## Si12 Y4 Zn1 [Im3̄m, cubic]
ML-DFT-r2SCAN results
bare plasma frequency ωpl: 3.72 eV